Estimated by a model fitted to DFT

Within ML-predicted HSE06, substitutional I on the N site directly beside Al at a site normally held by Ga in wurtzite GaN [P63mc] is found to have a binding energy at E_F = mid-gap of 0.11 eV.
Within ML-predicted HSE06, a complex of Be at a Ga site and Ti substituting for Ga in cubic GaP is found to have a binding energy (positive if they attract) (Fermi level at mid-gap) of 0.25 eV.
Substitutional Ti on the Mo sublattice beside Nb substituting for Mo in bulk 2H-MoS2 was studied in ML-estimated HSE06, where its reaction energy gain for Nb_Mo(-1) + Ti_Mo(-2) → Nb_Mo–Ti_Mo(-3) equals -1.02 eV.
Substitutional La on the Zn site paired with La occupying one Zn site at nearest-neighbour distance in wurtzite ZnO [P63mc] was studied in surrogate HSE06, where its binding energy associated with La_Zn(+1) + La_Zn(+1) → La_Zn–La_Zn(+2) equals -0.38 eV.
Within ML-predicted HSE06, interstitial Cu next to interstitial Mn in diamond cubic Si [Fd-3m] (remark: shallow levels aren't counted) is found to have a +2/+1 thermodynamic level (from VBM) of 0.52 eV.
Ge interstitial carrying total charge +2 in bulk 2H-WSe2 was studied in ML-predicted r2SCAN, where its long-range migration barrier equals 1.44 eV.
Be on Al's site next to Y on Al's site in alpha-Al2O3 was studied in estimated HSE06, where its neutral binding energy equals 0.51 eV.
Lu occupying one Hf site in the first coordination shell of one Mn atom in an interstitial position in monoclinic HfO2 was studied in estimated HSE06 (remark: shallow levels aren't counted), where its ε(+2/+1) above the valence band maximum equals 2.21 eV.